At the ML-r2SCAN+rVV10 level, TlKAg2 [Cmcm] shows an atomisation energy per atom of 2.39 eV atom⁻¹.
At the ML-r²SCAN level, Na4CeY3Se8 [R-3m] shows an atomisation energy per atom of 4.54 eV atom⁻¹.
At the ML-r2SCAN+rVV10 level, SnBi [P42/mnm] shows an atomisation energy per atom of 2.95 eV atom⁻¹.
According to ML-r²SCAN, Mn3In6Ga9Ru14W2 [R-3m] has an atomisation energy per atom of 4.74 eV atom⁻¹.
At the ML-r2SCAN+rVV10 level, C8H12O2 [P-1] shows an atomisation energy per atom of 4.61 eV atom⁻¹.
At the ML-r²SCAN level, Ca4Y4AgIr2Pd [P4/mmm] shows an atomisation energy per atom of 4.36 eV atom⁻¹.
At the ML-r²SCAN level, Er9Tl15ZnPd3Pt12 [P4/mmm] shows an atomisation energy per atom of 4.46 eV atom⁻¹.
At the ML-r²SCAN level, Mg3Ni4Al [P4/mmm] shows an atomisation energy per atom of 3.70 eV atom⁻¹.
At the ML-r2SCAN+rVV10 level, MnTi3Se8 [R-3m] shows an atomisation energy per atom of 4.45 eV atom⁻¹.
According to ML-r²SCAN, Ba4AgSc3O12 [I4/mmm] has an atomisation energy per atom of 5.61 eV atom⁻¹.
According to ML-r²SCAN, La3Zn4In7Ga12 [C2/m] has an atomisation energy per atom of 2.84 eV atom⁻¹.
According to ML-r²SCAN, Ca7Ni13 [I-4] has an atomisation energy per atom of 3.83 eV atom⁻¹.
According to ML-r²SCAN, Ba2PtAu4Co3 [P-4m2] has an atomisation energy per atom of 3.97 eV atom⁻¹.
At the ML-r²SCAN level, Rb6Na3Fe4GeF25 [P2/m] shows an atomisation energy per atom of 4.20 eV atom⁻¹.
According to ML-r²SCAN, Mn2Pd8S [P4/mmm] has an atomisation energy per atom of 4.19 eV atom⁻¹.
At the ML-r²SCAN level, Y2SeCo3 [R-3m] shows an atomisation energy per atom of 4.66 eV atom⁻¹.
According to ML-r²SCAN, Y6Ir7Cu16 [Fm-3m] has an atomisation energy per atom of 5.08 eV atom⁻¹.
At the ML-r²SCAN level, TiMn2Nb2Tl3S8 [P-6m2] shows an atomisation energy per atom of 4.40 eV atom⁻¹.
According to ML-r²SCAN, Pt2AgPd [R-3m] has an atomisation energy per atom of 4.67 eV atom⁻¹.
According to ML-r2SCAN+rVV10, CHgBiH [P3m1] has an atomisation energy per atom of 3.06 eV atom⁻¹.
At the ML-r2SCAN+rVV10 level, Cs2Sr2SbP [P4mm] shows an atomisation energy per atom of 2.93 eV atom⁻¹.
According to ML-r²SCAN, V3PtB2 [Pmn2_1] has an atomisation energy per atom of 6.07 eV atom⁻¹.
According to ML-r²SCAN, Ga5Se [P4/mmm] has an atomisation energy per atom of 2.77 eV atom⁻¹.
At the ML-r²SCAN level, LaMn6Sn4Ge2 [R3m] shows an atomisation energy per atom of 3.57 eV atom⁻¹.
According to ML-r²SCAN, HfTaNb14 [Cmmm] has an atomisation energy per atom of 6.53 eV atom⁻¹.
According to ML-r²SCAN, LaNiO3 [P4_12_12] has an atomisation energy per atom of 5.89 eV atom⁻¹.
According to ML-r²SCAN, PbPd3O4 [F-43m] has an atomisation energy per atom of 3.97 eV atom⁻¹.
According to ML-r²SCAN, LiPbIrF6 [P312] has an atomisation energy per atom of 4.08 eV atom⁻¹.
According to ML-r²SCAN, Ba4Ni3Ge3Se2S2 [R-3m] has an atomisation energy per atom of 4.43 eV atom⁻¹.
At the ML-r²SCAN level, La4AuGaO [Cmcm] shows an atomisation energy per atom of 4.85 eV atom⁻¹.
At the ML-r²SCAN level, Ru5AuZn2 [Immm] shows an atomisation energy per atom of 4.60 eV atom⁻¹.
At the ML-r²SCAN level, Lu5CoIr2 [Cmcm] shows an atomisation energy per atom of 5.76 eV atom⁻¹.